# Properties predicted by machine learning for materials that may not exist

Hf5Sn3 on AlN(0001)
functional: ML-DFT-r2SCAN
interface energy: 1.95 J/m²

amorphous Si55Y35Al10 oxynitride with 31% N
functional: ML-DFT-r2SCAN
remark: a learned potential made the glass
predicted gap with tail states: 3.60 eV

Tl/Ge(111)
functional: ML-DFT-r2SCAN
interface energy: 0.56 J/m²

B₃Mn₈Sn (Cm)
functional: ML-DFT-r2SCAN
formation energy: -0.09 eV/atom

WSi₂O₇ (P4₂/mmc), absolute temperature 300 K
functional: ML-DFT-r2SCAN
isotopically pure lattice thermal conductivity: 6.7 W/(m K)

glassy (SiO₂)₀.₇₁₄(La₂O₃)₀.₁₉(HfO₂)₀.₀₉₅
functional: ML-DFT-r2SCAN
remark: a learned potential made the glass
static dielectric constant: 10.8

Tb6CoBi2 (P-62m)
functional: ML-DFT-r2SCAN
plasma frequency: 1.84 eV

β-Ga₂O₃/β-AlGaO₃ heterostructure, (010) orientation, at the in-plane lattice constant of β-Al₀.₂₅In₀.₂₅Ga₁.₅O₃
functional: an ML model of a dielectric-dependent hybrid+SOC
remark: this method failed a lab check
electron barrier from the first layer into the second: 1.04 eV

Ba₃CdN₂F₂ (R3m)
functional: ML-DFT-r2SCAN
shear modulus: 21.0 GPa

cubic SrN₂O₆(111)/monoclinic B₄C(010) heterojunction
functional: ML-r²SCAN+rVV10 with HSE06 band edges
valence offset (film less substrate): -3.50 eV

NaLiCeO3 (C2/c)
functional: ML-DFT-r2SCAN
predicted band gap: 2.61 eV

Mg₆Pd₅Zn (I4̄)
functional: ML-DFT-r2SCAN
plasma frequency: 6.36 eV

Cs₃InH₇ (Fmm2)
functional: ML-DFT-r2SCAN
predicted band gap: 1.94 eV

BeCu on InGaP2(001)
functional: ML-DFT-r2SCAN
interface energy: 1.04 J/m²

Mn (Im3̄m), Ba as a dilute alloying solute
functional: ML-DFT-r2SCAN
heat of solution from its element: 4.47 eV

KTi₅Te₈(001) (C2/m)
functional: ML-DFT-r2SCAN
adsorption energy of Cl by r2SCAN: -1.56 eV